* CdFeCu₄Ge₂SeS₇ in #29: ML-r²SCAN bulk modulus 76 GPa
* MoNi₃ contact on InP(100): ML-r2SCAN with HSE06 band edges (remark: this method failed a lab check) electron barrier 0.39 eV
* Mn3NbV7Cr4Rh in P1: ML-r²SCAN energy of formation -0.08 eV/atom
* Al₀.₆₈Si₀.₂₆Zr₀.₀₆OxNy glass (N/(N+O) = 0.11): ML-r2SCAN+rVV10 (remark: a learned potential made the glass) Young's modulus 141 GPa
* LaZrN₂ in #166, neutral V_N defect, N-rich: ML-r²SCAN defect formation energy 3.87 eV
* Hf₀.₅₇Y₀.₃₄Si₀.₀₉OxNy glass (N/(N+O) = 0.13): ML-r2SCAN+rVV10 (remark: a learned potential made the glass) Young's modulus 132 GPa
* Ag(001)/Al-terminated LiAlO₂(101) interface: ML-r2SCAN+rVV10 with HSE06 band edges electron barrier 3.25 eV
* a-ZrO₂–largely disordered Cu₃W interface: ML-r²SCAN (remark: a learned potential made the glass) unrelaxed work of separation 2.03 J/m²
* Ba2Ir4In13 in Cmc21: ML-revTPSS predicted band gap 0.00 eV
* Ba₁₄CuFeO₁₆ in #123: ML-r2SCAN+U (remark: without LO-TO splitting) top optical phonon 522 cm-1
* amorphous Fe69Ni14B17: ML-r²SCAN (remark: a learned potential made the glass; the modulus is about 15% above a fully relaxed glass's) Young's modulus 162 GPa
* KLaO₂ in #194: ML-r²SCAN mean electron mass 0.89 m_e